Throughout this document, values are a machine-learned model's estimates of what the named functional would produce, not calculations or measurements. Some random noise has been added.

Here the neutral-pair binding energy (positive when the pair is more stable than its separate neutral parts) for germanium containing Ba on a host lattice site and substitutional W as nearest neighbours is given by ML-HSE06 as 2.0 eV.
ML-HSE06 interstitial trapping energy (energy before capture minus energy after, neutral charge states throughout) for a single S interstitial held at the vacancy-dopant cluster P3V in germanium: 1.77 eV.
The ML-HSE06 prediction for the binding energy (neutral pair relative to its separate neutral parts, positive if bound) of substitutional Sb and P at a site normally held by Si side by side in Si is 0.1 eV.
For the Au_i defect and a single Ga atom replacing Ge on neighbouring sites in SiGe (F-43m), the ML-HSE06 neutral binding energy (referenced to the two isolated neutral defects, positive if pairing is favoured) is 0.8 eV.
The short answer is that the ML-HSE06 interstitial detachment energy (cost of moving the added interstitial far from the cluster, all species neutral) for a single Ru interstitial bound to the Sb4V cluster in silicon is about 1.2 eV.
The ML-HSE06 prediction for the binding energy (cost of moving the two defects far apart, all species neutral) of a single O atom replacing F adjacent to one Zr atom in place of a host Ca atom in fluorite CaF2 is 6.7 eV.
Note that the ML-r2SCAN+rVV10 relaxed work of separation (impurity left on the energetically preferred surface) for ruthenium diboride-type RuB2(110) coated with Ir(001), with F at an areal density of 8.0 nm^-2 at the boundary (remark: this method has passed no lab check, and failed one on pairs that react) is 0.48 J/m².
For the TiAl(101)-on-Al-ended Ti2AlN(0001) (211 MAX structure) interface carrying C at 0.57 monolayer coverage (remark: this method has passed no lab check, and failed one on pairs that react), the ML-r2SCAN+rVV10 relaxed work of separation (impurity left on the energetically preferred surface) is 2.9 J/m².
Density functional theory with ML-r2SCAN puts the interfacial segregation energy for Fe at an interstitial site at an interface site in the amorphous Hf0.5Zr0.5O1.45N0.36/Si(001) stack (remark: an idealized interface; a learned potential made the glass) at about -0.03 eV.
[ML-r2SCAN] The bulk-to-interface transfer energy (dopant energy at the best interface site minus that in the semiconductor) for interstitial Fe where RhBi meets Si(001) (remark: an idealized interface) is about -1.5 eV.
Estimated interfacial segregation energy (energy at the preferred interface site, taking the semiconductor interior as zero) for an extra Mo atom between lattice sites at the interface between Nb3Sn (relaxed from COD 1523423) and Si(001) (remark: an idealized interface) (ML-r2SCAN): -2.87 eV.
We consider Mn on the In sublattice in the first coordination shell of Co at an interstitial site in InGaAs2 (P-4m2), for which the ML-HSE06 binding energy (cost of moving the two defects far apart, all species neutral) is 1.24 eV.
At the ML-r2SCAN level, the segregation energy (best interface site versus semiconductor bulk, negative values favour pile-up) for the ScGe/SiGe(001) interface with a single Fe interstitial (remark: an idealized interface) is -1.5 eV.
ML-r2SCAN+rVV10 relaxed work of adhesion for an interface holding a sheet density of 6.0e14 Mg atoms per cm² between Pd(111) and rutile-type TiO2(101) (remark: this method failed a lab check: a work of adhesion's change between two substrates): about 2.1 J/m².
The predicted relaxed separation energy per unit area for the interface between Sn(100) and V-ended 211 MAX-type V2AlC(0001) containing 2/3 ML of N (remark: this method has passed no lab check, and failed one on pairs that react), using ML-r2SCAN+rVV10, is 1.46 J/m².
Applied to a cluster of two Be and one N substituted next to a vacancy in silicon (remark: all defects neutral), ML-HSE06 gives the total vacancy-dopant binding energy as 5.30 eV.
